Surrogate-model predictions

| Crystal | Space group | System | Functional | Remark | ε(0/−1) − Ev [eV] |
|---|---|---|---|---|---|
| polar orthorhombic HfO2 | Pca21, No. 29 | nearest-neighbor Lu_Hf–Ti_Hf pair | ML-estimated HSE06 | shallow levels aren't counted | 0.7 |